{"formula": "BiZr4AsP2", "sg": "Cmcm", "xc": "ML-r2SCAN meta-GGA", "reflectivity for light of wavelength 450 nm [%]": 45.6}